Surrogate-model predictions

[estimated HSE06] beta-gallium oxide (space group C2/m, #12), Sn_Ga–Mo_Ga complex: binding energy of the complex for neutral defects (isolated defects minus complex) = -0.03 eV
[ML-HSE06] 3C-silicon carbide, Be_i–N_C complex: binding energy of the complex for Fermi level at the valence band maximum (isolated defects minus complex) = -1.11 eV
[estimated HSE06] alpha-quartz germanium dioxide, Zn_Ge–Si_Ge complex: binding energy of the complex for (Si_Ge-Zn_Ge)× formed from Si_Ge× + Zn_Ge× (isolated defects minus complex) = 0.39 eV
[estimated HSE06] CuAu-I ordered InGaAs2 (space group P-4m2), Ti on In's site next to interstitial H, an ordered alloy: binding energy of the complex for neutral defects (isolated defects minus complex) = 0.07 eV
[surrogate HSE06] tetragonal SrTiO3 (space group I4/mcm), Ba on Sr's site next to interstitial Co: binding energy of the complex for Fermi level in the middle of the gap (isolated defects minus complex) = -0.12 eV
[ML-predicted HSE06] theta-Al2O3 (space group C2/m), Ba on Al's site next to interstitial Be: binding energy of the complex for (Ba_Al-Be_i)• formed from Ba_Al′ + Be_i•• (isolated defects minus complex) = 1.7 eV
[ML-predicted HSE06] c-indium oxide, Sn_In–Se_O complex: binding energy of the complex for (Se_O-Sn_In)••••••• formed from Se_O•••••• + Sn_In• (isolated defects minus complex) = -1.91 eV
[ML-predicted HSE06] rutile titanium dioxide, Li_i–Re_Ti complex: binding energy of the complex for Fermi level at the host's own trapped hole's level (isolated defects minus complex) = 0.01 eV
[ML-estimated HSE06] indium phosphide, Cl_i–B_In complex: binding energy of the complex for Fermi level at the valence band maximum (isolated defects minus complex) = 0.58 eV
[ML-predicted HSE06] HfZrO4 (space group Pc), Sb on Zr's site next to interstitial O, an ordered alloy: binding energy of the complex for (Sb_Zr-O_i)•• formed from Sb_Zr• + O_i• (isolated defects minus complex) = -0.12 eV
[ML-HSE06] gallium nitride, Li_i–C_Ga complex: binding energy of the complex for (C_Ga-Li_i)• formed from C_Ga• + Li_i• + e⁻ (isolated defects minus complex) = 0.66 eV
[estimated HSE06] silicon, Mn_i–Al_Si complex: binding energy of the complex for (Al_Si-Mn_i)× formed from Al_Si′ + Mn_i• (isolated defects minus complex) = 0.73 eV
[surrogate HSE06] disilicon dinitride oxide (space group Cmc2_1, #36), W_Si–Cu_Si complex: binding energy of the complex for neutral defects (isolated defects minus complex) = 4.4 eV
[ML-estimated HSE06] zinc blende boron nitride, C_i–Li_B complex: binding energy of the complex for (Li_B-C_i)•• formed from Li_B× + C_i•• (isolated defects minus complex) = 2.99 eV
[ML-estimated HSE06] MgO (space group Fm-3m), Ti on Mg's site next to interstitial Cr: binding energy of the complex for (Ti_Mg-Cr_i)•••• formed from Ti_Mg•• + Cr_i•• (isolated defects minus complex) = -1.54 eV
[surrogate HSE06] 2H-tungsten diselenide, Nb_W–Nb_W complex: binding energy of the complex for Fermi level at the conduction band minimum (isolated defects minus complex) = -0.55 eV